{"formula": "ordered LaAs₀.₅Sb₀.₅", "sg": "No. 123", "xc": "ML-r2SCAN+rVV10", "bulk over shear modulus": 1.68}